Estimates from a network trained on simulations for real and hypothetical materials.

At the ML-r²SCAN level, Mn23B2C4 (space group #44) shows a plasma frequency of 0.99 eV.
According to ML-r²SCAN, Pt4Ag3Au5 (space group #8) has a plasma frequency of 5.37 eV.
At the ML-r²SCAN level, LaRh2 (space group P6/mmm) shows a plasma energy in r2SCAN of 3.12 eV.
According to ML-r²SCAN, La5Mg5In15Rh3 (space group #107) has a plasma frequency of 2.65 eV.
According to ML-r²SCAN, Pd4In2Ge3 (space group #2) has a plasma frequency of 4.49 eV.
According to ML-r²SCAN, Ti4MnP (space group P4/mcc) has a plasma frequency of 2.00 eV.
At the ML-r²SCAN level, Y10Al3V4Se16 (space group #87) shows a plasma frequency of 1.53 eV.
At the ML-r²SCAN level, CoTi6N3 (space group #11) shows a plasma frequency of 1.86 eV.
According to ML-r²SCAN, Au14GaZn (space group #38) has a plasma frequency of 6.50 eV.
At the ML-r²SCAN level, Al14Zn2Cu7Ag14 (space group #115) shows a plasma frequency of 6.23 eV.
According to ML-r²SCAN, La12Si9Ag2Bi (space group #62) has a plasma frequency of 1.19 eV.
At the ML-r²SCAN level, Mg3B3C3Bi (space group R3) shows a plasma frequency of 2.83 eV.
According to ML-r²SCAN, Ti2W3B6 (space group I41md) has a plasma frequency of 4.27 eV.
According to ML-r2SCAN, from the Fermi surface, Zr2Se (space group P63/mmc) has a mean plasma frequency of 2.10 eV.
According to ML-r²SCAN, ZrMgPtAl (space group #216) has a plasma frequency of 4.75 eV.
At the ML-r²SCAN level, Ca2Al11SiPt2 (space group #166) shows a plasma frequency of 3.81 eV.
At the ML-r2SCAN+rVV10 level, ZnCo2Se3S (space group #156) shows a plasma frequency of 0.90 eV.
According to ML-r²SCAN, CaCu2P2 (space group P4/nmm) has a plasma frequency of 4.69 eV.
According to ML-r²SCAN, IrNbGe5 (space group P4/mmm) has a plasma frequency of 4.24 eV.
At the ML-r2SCAN+rVV10 level, Ce8PaO6 (space group #148) shows a plasma frequency of 1.98 eV.
At the ML-r²SCAN level, As4SiAl (space group Pmmm) shows a plasma frequency of 4.43 eV.
At the ML-r²SCAN level, Sr2TlSnPtO (space group #71) shows a plasma frequency of 3.43 eV.
According to ML-r²SCAN, ScNi13Sn6Pt5 (space group Pm) has a plasma frequency of 2.68 eV.
According to ML-r²SCAN, Ca3Cu7Ga2 (space group #166) has a plasma frequency of 4.52 eV.